Machine-learning estimates, not calculations

[estimated HSE06 hybrid DFT] ferroelectric orthorhombic HfO2, Sn_Hf-Cr_i: E_bind for Sn_Hf (q = -2) + Cr_i (q = -2) ⇌ (Sn_Hf-Cr_i) (q = -4) (isolated defects minus complex) = 0.12 eV
[surrogate HSE06 hybrid DFT] 2H-WSe2, Lu_W-H_i: E_bind for Lu_W (q = -1) + H_i (q = +1) ⇌ (Lu_W-H_i) (q = 0) (isolated defects minus complex) = 0.81 eV
[ML-predicted HSE06 hybrid DFT] ZnO (P6_3mc), vacancy-assisted diffusion of substitutional potassium on zinc sites, wurtzite, triply negative: migration barrier = 1.52 eV
[ML-estimated HSE06 hybrid DFT] bixbyite Sc2O3 (Ia-3), Ge_i migration, 2- charge state: migration barrier = 1.46 eV